Throughout this document, values are a machine-learned model's estimates of what the named functional would produce, not calculations or measurements. Some random noise has been added.

For a system consisting of a vacancy whose nearest neighbours include one N in Si (Fd-3m) with one Nb atom in an interstitial position attached, the ML-predicted HSE06 interstitial trapping energy (energy before capture minus energy after, neutral charge states throughout) is about 3.3 eV.
Next is interstitial W and S at a site normally held by Ge side by side in germanium, where ML-predicted HSE06 puts the binding energy (cost of moving the two defects far apart, all species neutral) at 1.7 eV.
Turning to a vacancy whose nearest neighbours include one As in silicon with the B_i defect attached, the ML-predicted HSE06 incremental binding energy (separate cluster and interstitial minus the combined complex, all neutral) amounts to 6.74 eV.
Our ML-predicted HSE06 estimate of the neutral-pair binding energy for the Sb_Si substitutional defect with a single Ru interstitial as its nearest neighbour in SiGe (F-43m) is 0.12 eV.
With the ML-predicted HSE06 functional, the complex binding energy (sum of the two neutral formation energies minus that of the neutral pair) for the Cu interstitial adjacent to substitutional Re in Si works out to about 1.8 eV.
According to ML-predicted HSE06, the binding energy (separated minus paired, all defects neutral) for Cr at an interstitial site in the first coordination shell of Ag substituting for Ge in SiGe (F-43m) equals 1.9 eV.
For the interstitial binding energy (relative to the existing neutral cluster and a distant neutral interstitial, positive if bound) of the defect in Ge made by adding the N interstitial to a monovacancy with one As substituted in its first shell, ML-predicted HSE06 yields 3.19 eV.
Estimated total cluster binding energy for a cluster of three In substituted next to a vacancy in germanium (remark: all defects neutral) (ML-predicted HSE06): 3.2 eV.
With ML-predicted HSE06, the association energy (energy released on pairing, with all species neutral) for the 1NN complex of Re occupying one Si site with the Co interstitial in SiGe is 1.9 eV.
